Surrogate-model predictions

When a pair made of an oxygen interstitial and substitutional tantalum on the gallium site in β-Ga₂O₃ (C2/m, no. 12) is calculated with estimated HSE06, the E_bind (> 0 is attractive) for Ta_Ga•• + Oᵢ× -> (Ta_Ga–Oᵢ)•• is 0.34 eV.
When gallium diffusing interstitially in SiO₂ (P3₂21, no. 154) (α-quartz, +3 charge state) is calculated with ML-estimated HSE06, the migration barrier is 0.19 eV.
When a pair made of a nitrogen interstitial defect and a hydrogen interstitial defect in periclase (MgO) is calculated with surrogate HSE06 (remark: shallow levels aren't counted), the (4+/3+) charge transition level above the VBM is 0.01 eV.
When B on Ga's site next to Hf on Ga's site in wurtzite GaN (P63mc) is calculated with surrogate HSE06, the E_bind (> 0 is attractive) for B_Ga× + Hf_Ga• -> (B_Ga–Hf_Ga)• is 0.16 eV.
When a pair made of a nitrogen interstitial defect and an oxygen monovacancy in HfZrO₄ (Pc, no. 7) (compositionally ordered alloy) is calculated with estimated HSE06, the E_bind (> 0 is attractive) for V_O• + Nᵢ′ -> (V_O–Nᵢ)× is 1.68 eV.
When a pair made of a lithium interstitial defect and substitutional phosphorus on the carbon site in β-SiC is calculated with ML-estimated HSE06, the E_bind (> 0 is attractive) for neutral pair from neutral constituents is -0.33 eV.
We ran ML-estimated HSE06 on diffusion of boron-site zirconium via boron vacancies in BAs (F4̄3m, no. 216) (zinc-blende, +1 charge state) and found that its migration barrier is 4.25 eV.
When a pair made of substitutional selenium on the oxygen site and substitutional lanthanum on the hafnium site in monoclinic HfO₂ (P2₁/c, no. 14) is calculated with ML-estimated HSE06, the E_bind (> 0 is attractive) for La_Hf• + Se_O•••••• -> (La_Hf–Se_O)••••••• is 1.22 eV.
We ran ML-HSE06 on a pair made of substitutional phosphorus on the boron site and substitutional iodine on the nitrogen site in h-BN (P6₃/mmc, no. 194) and found that its E_bind (> 0 is attractive) for I_N× + P_B× -> (I_N–P_B)× is 2.6 eV.
We ran ML-predicted r2SCAN on Zr migration by the vacancy mechanism in Au (Fm-3m) (fcc, on Au's site, paired with a vacancy of Au) and found that its migration barrier is 1.21 eV.
When a pair made of an iron interstitial defect and substitutional rhenium on the zirconium site in monoclinic ZrO₂ is calculated with ML-predicted HSE06, the E_bind (> 0 is attractive) for Fermi level at the host's own trapped hole's level is -1.46 eV.
When lutetium diffusing interstitially in C (Fd3̄m, no. 227) (diamond-cubic, +3 charge state) is calculated with ML-predicted HSE06, the migration barrier is 2.88 eV.
When a pair made of a nitrogen interstitial defect and a chromium interstitial defect in diamond cubic Si is calculated with ML-estimated HSE06, the E_bind (> 0 is attractive) for Fermi energy at mid-gap is 1.6 eV.
We ran ML-estimated HSE06 on As on O's site next to interstitial Fe in cubic Y2O3 (Ia-3) (remark: shallow levels aren't counted) and found that its (8+/6+) charge transition level above the VBM is 0.42 eV.
When a pair made of substitutional rhenium on the zinc site and substitutional sodium on the zinc site in B4 ZnO is calculated with ML-HSE06, the E_bind (> 0 is attractive) for neutral pair from neutral constituents is 3.12 eV.
When Nb migration by the vacancy mechanism in Mo (Im-3m) (bcc, on Mo's site, paired with a vacancy of Mo) is calculated with surrogate r2SCAN, the migration barrier is 1.51 eV.
We ran ML-estimated HSE06 on C on O's site next to Mn on La's site in hexagonal La2O3 (P-3m1) (remark: shallow levels aren't counted) and found that its (5+/3+) charge transition level above the VBM is 2.43 eV.
When a pair made of a sulfur monovacancy and substitutional fluorine on the sulfur site in cubic ZnS is calculated with surrogate HSE06, the E_bind (> 0 is attractive) for F_S• + V_S•• -> (F_S–V_S)••• is -0.48 eV.
We ran ML-predicted HSE06 on a pair made of substitutional zinc on the indium site and substitutional chlorine on the phosphorus site in zinc blende InP (F4̄3m, no. 216) and found that its E_bind (> 0 is attractive) for Cl_P•• + Zn_In′ -> (Cl_P–Zn_In)• is 0.95 eV.
When a pair made of a sulfur monovacancy and substitutional yttrium on the molybdenum site in 2H-MoS₂ (P6₃/mmc, no. 194) is calculated with ML-HSE06 (remark: shallow levels aren't counted), the (0/-) charge transition level above the VBM is 0.08 eV.
We ran ML-estimated HSE06 on S on O's site next to Te on O's site in alpha-quartz GeO2 (P3121) and found that its E_bind (> 0 is attractive) for S_O× + Te_O• -> (S_O–Te_O)• is 0.89 eV.
When Ca on Al's site next to W on Al's site in wurtzite AlN (P63mc) is calculated with ML-HSE06 (remark: shallow levels aren't counted), the (2+/+) charge transition level above the VBM is 2.12 eV.
We ran ML-predicted HSE06 on K on Zn's site next to Sr on Zn's site in zinc-blende ZnSe (F-43m) (remark: shallow levels aren't counted) and found that its (0/-) charge transition level above the VBM is 0.2 eV.
When a pair made of a nitrogen interstitial defect and substitutional antimony on the copper site in cuprite Cu₂O is calculated with ML-estimated HSE06 (remark: shallow levels aren't counted), the (0/-) charge transition level above the VBM is 1.92 eV.